compound	space group	theory	result
Ru(0001) on SiC(11−20) (4H structure)	-	ML-r2SCAN+rVV10 with HSE06 band edges	E_c − E_F at the interface 1.6 eV
ordered SrSe0.25S0.75	#12	ML-r²SCAN	r2SCAN high-frequency relative permittivity 4.4